# Machine-learning estimates (not simulated directly)

At the ML-r2SCAN+rVV10 level, CoPt(001)/hexagonal MoTe<sub>2</sub>(0001) (remark: this method failed a lab check) shows an ideal work of separation of 1.37 J m⁻².

According to ML-r2SCAN+rVV10, Cd<sub>2</sub>Bi<sub>9</sub>Sb<sub>3</sub>S<sub>16</sub>I<sub>8</sub> [P-43m] has an average electron effective mass of 0.41 m_e.

At the ML-DFT-r2SCAN level, the (010) surface plane of Ca<sub>4</sub>Sc<sub>7</sub>TiO<sub>16</sub> (calcium scandium titanium oxide) [Pmc2<sub>1</sub>] shows a surface energy of 1.37 J m⁻².

At the ML model of a dielectric-dependent hybrid + spin-orbit coupling level, the junction between CaSn<sub>0.25</sub>Hf<sub>0.75</sub>O<sub>3</sub> and KNbO<sub>3</sub>, coherently strained to (001)-oriented PbSn<sub>0.5</sub>Ti<sub>0.5</sub>O<sub>3</sub> (remark: this method failed a lab check) shows a CBO (KNbO<sub>3</sub> − CaHf<sub>0.75</sub>Sn<sub>0.25</sub>O<sub>3</sub>) of -3.31 eV.

According to ML-DFT-PBEsol, the (101) surface plane of Ge<sub>6</sub>B [C2/c] has a surface energy of 1.14 J m⁻².

According to ML-DFT-r2SCAN, intermetallic LiPt<sub>2</sub>Zr [Fm-3m] has a modulus of rigidity of 26.8 GPa.

According to ML-DFT-r2SCAN, intermetallic Mg<sub>3</sub>TiPd<sub>12</sub> [P4/mmm] has a Drude plasma energy ħΩ_p of 4.20 eV.

According to ML-DFT-r2SCAN, Y<sub>16</sub>Hf<sub>4</sub>AgPC<sub>8</sub> [P2/m] has a predicted band gap E<sub>g</sub> of 0.00 eV.

According to ML-DFT-r2SCAN, Sc<sub>4</sub>TaN<sub>5</sub> (scandium tantalum nitride) [Immm] has a predicted band gap E<sub>g</sub> of 0.00 eV.

At the ML-DFT-r2SCAN level, Ti<sub>6</sub>N<sub>4</sub>O [Cmcm] shows a formation energy from the elements of -1.95 eV per atom.

At the ML model of the study of adsorption in HSE06+D4 (starting from r2SCAN+rVV10's structures) level, the (0001) surface plane of Ir<sub>2</sub>GaSi<sub>2</sub> (iridium gallium silicide) [P-3m1] shows an energy of adsorption of CO from the D4-corrected HSE06 hybrid functional of -1.05 eV.

At the ML-DFT-r2SCAN level, an amorphous SiO<sub>2</sub>–HfO<sub>2</sub> dielectric stack incorporating a layer of Ac–Eu–O with cation fractions of 75% Ac and 25% Eu (remark: a learned potential made the glass; this method failed a lab check; the HfO2 is largely crystalline) shows a shift in threshold voltage of -0.587 V.

At the ML-DFT-r2SCAN level, N in W at 650 K shows a Gibbs energy of GB segregation of -2.83 eV.

At the ML-r2SCAN+rVV10 level, amorphous HfYLaON (28.5 at.% Hf, 6.8 at.% Y, 2.3 at.% La, 46.2 at.% O and 16.2 at.% N) (remark: a learned potential made the glass) shows an E of 141 GPa.

According to ML-r2SCAN+rVV10, MgBe4Te5 [I-4m2] has a B<sub>0</sub> of 55 GPa.

According to ML-r2SCAN+rVV10, P2/c NiWO4(120) on Cmcm CaPtO3(010) (remark: this method failed a lab check) has an ideal work of separation of 1.78 J m⁻².